Properties predicted by machine learning (not simulated directly):

compound & space group & system & method & remark & result \\
\hline
Cu3Pd2Au4Te12 & P-31m & - & ML-r²SCAN & - & enthalpy of formation -0.11 eV/atom \\
TaNi₂O & Fm-3m & (210) face & ML-RPBE & - & adsorption energy of atomic hydrogen at the GGA-RPBE level -0.46 eV \\
CaSi contact on InAlAs₂ (110) & - & - & ML-r²SCAN & - & specific interface energy γi -0.45 J m⁻² \\
Y2ZnCO6 & P21/c & - & ML-r²SCAN & - & estimated band-gap energy 4.65 eV \\
P6/mmm LaGa₂ (0001) grown on R-3m YOF (0001) & - & - & ML-r2SCAN+rVV10 & this method failed a lab check & work of separation 0.65 J m⁻² \\
BaLi₃P₂ & C2/m & Mg_Li center & ML-DD-RSH-CAM & further charges may be stable & (0/-) defect level above the top of the valence band 1.36 eV \\
Fm-3m BaO (100) grown on Pbam Bi₂Al₄O₉ (010), lattice match 2 & - & - & ML-r2SCAN+rVV10 & this method failed a lab check & work of separation 0.46 J m⁻² \\
β-Al1.25In0.25Ga0.5O3/β-AlIn0.5Ga0.5O3 on β-Al0.5Ga1.5O3(−201) & - & - & an ML model of a dielectric-dependent hybrid+SOC & this method failed a lab check & CBM of β-AlIn₀.₅Ga₀.₅O₃ relative to β-Al₁.₂₅In₀.₂₅Ga₀.₅O₃ -0.52 eV \\
CdS & Fm-3m & Li_Cd center & ML-HSE & further charges may be stable & (0/-) defect level above the top of the valence band 0.07 eV \\
SrSi on H-terminated diamond(111) & - & - & ML-r²SCAN & - & specific interface energy γi -0.46 J m⁻² \\
P-6m2 WC (10-10) grown on P-3m1 ZrSe₂ (0001) & - & - & ML-r2SCAN+rVV10 & this method failed a lab check & work of separation 0.35 J m⁻² \\
V6CS2 & C2/m & neutral C vacancy, C-rich & ML-r²SCAN & - & E_f 1.86 eV \\
single-layer MoTe₂ in contact with Sn (100) & - & - & ML-r2SCAN+rVV10 with HSE06 band edges & this method failed a lab check & Schottky barrier to the conduction band 0.56 eV \\
I4₁/a SrMoO₄ (001)/I-42d CuInS₂ (110) heterojunction & - & - & ML-r2SCAN+rVV10 with HSE06 band edges & - & VBM of SrMoO₄ relative to CuInS₂ -3.22 eV \\
Rh (001)/Mo-terminated rhombohedral MoB2-structured MoB₂ (0001) interface & - & - & ML-r2SCAN+rVV10 & this method failed a lab check & work of separation 5.96 J m⁻² \\
amorphous As7Ge4Te70S19 & - & - & ML-r2SCAN+rVV10 & a learned potential made the glass & E-modulus 18.5 GPa \\
KMgVO4 & P21/c & temperature: 300 & ML-r²SCAN & - & average lattice thermal conductivity κL at room temperature without isotope scattering (Boltzmann transport equation, r2SCAN) 0.92 W/m-K \\
amorphous silicon phosphorus lanthanum oxide (P/(Si+P+La) = 0.23, La/(Si+P+La) = 0.09) & - & - & ML-r²SCAN & a learned potential made the glass & static relative permittivity 5.15 \\
BiCo₃Nb₂ & P6₃/mmc & (10-12) face & ML-r²SCAN & - & work function φ 3.89 eV \\
C₈H₁₂N₂O₈Zn & P2₁/c & - & ML-r2SCAN+rVV10 & - & hole effective mass 5.6 mₑ \\
Mo (110)/delafossite-structured CuAlO₂ (01−12) interface & - & - & ML-r2SCAN+rVV10 with HSE06 band edges & - & Schottky barrier to the conduction band 1.82 eV \\
CuNb & P4₂/mnm & (110) face & ML-r²SCAN & - & surface energy per unit area 2.14 J m⁻² \\
AlHo₃O₆ & Cmc2₁ & - & ML-r2SCANh & - & clamped-ion dielectric permittivity ε(∞) 3.56 \\
SnZn₂O₄ & Imma & Al_Zn center, under the most favorable growth conditions for the defect & ML-r2SCAN with HSE06 band edges & further charges may be stable & formation energy with the Fermi level at midgap -1.01 eV \\
Rh₇Pt₂₁ScHf₃ & P6mm & - & ML-r²SCAN & - & enthalpy of formation -0.54 eV/atom \\
LiAgSc2Se4 & P2/m & - & ML-r2SCAN and r2SCAN+rVV10 & - & static dielectric constant κ 24.5 \\
BL Ag₂WSe₄ & - & - & ML-r2SCAN+rVV10 & this method failed a lab check & work of separation 0.275 J m⁻² \\
K5Sr2Pb2Br13 & I-42d & - & ML-r2SCAN and r2SCAN+rVV10 & - & clamped-ion dielectric permittivity ε(∞) 3.26 \\
I4/mcm Ta₅Si₃ (110) contact on P-3m1 BaMg₂As₂ (0001) & - & - & ML-r2SCAN+rVV10 with HSE06 band edges & this method failed a lab check & Schottky barrier to the conduction band 0.26 eV \\
amorphous Sb₀.₆₈Se₀.₂₄Si₀.₀₈ & - & - & ML-r2SCAN+rVV10 & a learned potential made the glass & dens. 5.51 g/cm³ \\
Y₄H₆BrCl₃O₃ & P-1 & - & ML-r2SCAN+rVV10 & - & hole effective mass 4.3 mₑ \\
HgNaRbKCsSb₂ & P-1 & - & ML-r2SCAN+rVV10 & - & enthalpy of formation -0.56 eV/atom \\